Surrogate-model predictions

With surrogate r2SCAN+rVV10, we obtain for bcc molybdenum(111) grown on WC-type zirconium monotelluride (11-20) a work of interfacial separation of 2.8 J/m2.
With surrogate r2SCAN+rVV10, we obtain for α-Ga(001) grown on cubic magnesium germanide (111) (remark: this method failed a lab check: work of separation) a work of interfacial separation of 1.2 J/m2.
Calculations on cubic LaPb3(111) grown on α-Al(111) with surrogate r2SCAN+rVV10 yield a work of interfacial separation of 1.3 J/m2.
With surrogate r2SCAN+rVV10, we obtain for F-43m CdTe(100) on P42/mnm CoF2(110) a work of interfacial separation of 0.5 J/m2.
With surrogate r2SCAN+rVV10, we obtain for tetragonal molybdenum dioxide (100) grown on α-Pt2Si(100) a work of interfacial separation of 1.1 J/m2.
With surrogate r2SCAN+rVV10, we obtain for cubic LaZn(110) grown on orthorhombic chrome carbide (001) a work of interfacial separation of 3.2 J/m2.
With surrogate r2SCAN+rVV10, we obtain for fcc copper(100) grown on orthorhombic hafnium monosilicide (210) a work of interfacial separation of 3.1 J/m2.
Calculations on monoclinic Cu2SiSe3(010) grown on tetragonal Cu2HgGeS4(110) with surrogate r2SCAN+rVV10 yield a work of interfacial separation of 0.8 J/m2.